Rough figures, taken from calculations and perturbed at random

Task: estimate the approximate HSE06 result for one Ti atom in place of a host Hf atom and H at an interstitial site side by side in polar orthorhombic HfO2.
Answer: energy lowering upon pairing, Ti_Hf(0) + H_i(+1) → Ti_Hf–H_i(+1) 0.19 eV

Q: What does approximate HSE06 give for Ti substituting for Si adjacent to the Si_C substitutional defect in 4H-SiC?
A: The energy released by the reaction Si_C(+1) + Ti_Si(0) + 2 h⁺ → Si_C–Ti_Si(+3) is 1.52 eV.